All values below are estimates from a machine-learned model of what the named method would give, not calculations or measurements. Some random noise has been added.

Method: ML-estimated HSE06; property: defect-pair binding energy (all species neutral, positive for attraction); structure: a single Mo interstitial and interstitial Ru side by side in GaP; value: 1.2 eV.
Evaluating the neutral complex binding energy for a pair of adjacent defects in Sc2O3 (Ia-3) comprising S substituting for O and an interstitial Ag atom with ML-estimated HSE06 gives about 0.6 eV.
The ML-estimated HSE06 functional places the defect-defect binding energy for a single Si atom replacing As and a single Se atom replacing As on neighbouring sites in GaAs (F-43m) (remark: all defects neutral) at 1.1 eV.
For the Ta_i defect next to one Bi atom in place of a host N atom in BN (F-43m), the pairing energy (isolated neutral defects minus neutral pair, positive if bound) at the ML-estimated HSE06 level of theory is 1.04 eV.
The ML-estimated HSE06 pair binding energy (neutral charge states, negative if unbound) for zinc-blende GaP containing the N interstitial and the As-on-Ga substitution as nearest neighbours is 1.9 eV.
Within ML-estimated HSE06, the neutral binding energy (referenced to the two isolated neutral defects, positive if pairing is favoured) for one P atom in place of a host Si atom adjacent to interstitial Pd in 3C-SiC comes to 1.27 eV.
Note that the ML-estimated HSE06 neutral-pair binding energy (positive when the pair is more stable than its separate neutral parts) for Ru substituting for Ce paired with a vacancy left by a missing Ce atom at nearest-neighbour distance in CeO2 (Fm-3m) is about 0.11 eV.
The binding energy (cost of moving the two defects far apart, all species neutral) obtained with ML-estimated HSE06 for interstitial Pt next to interstitial Cl in wurtzite GaN is 2.5 eV.
The ML-estimated HSE06 result for the binding energy (cost of moving the two defects far apart, all species neutral) of the Nb interstitial and Au on the Ga sublattice on neighbouring sites in GaAs is about 2.14 eV.
Note that the ML-estimated HSE06 neutral binding energy (referenced to the two isolated neutral defects, positive if pairing is favoured) for a defect pair in wurtzite AlN with the Zn interstitial next to an interstitial Li atom is about 1.54 eV.
For reference, the ML-estimated HSE06 pair binding strength (energy by which the neutral pair lies below its separate neutral constituents) for an adsorbed Zr atom paired with substitutional Ge on the Te site at nearest-neighbour distance in monolayer MoTe2 is 0.22 eV.
According to ML-estimated HSE06, the neutral binding energy (referenced to the two isolated neutral defects, positive if pairing is favoured) for one Cu atom in an interstitial position next to a single Pd interstitial in litharge-type SnO equals 0.5 eV.
